crystal; theory; remark; per-atom formation energy [eV/atom]
glassy (SiO2)0.5(MgO)0.37(SrO)0.13; ML-r2SCAN; a learned potential made the glass; -3.01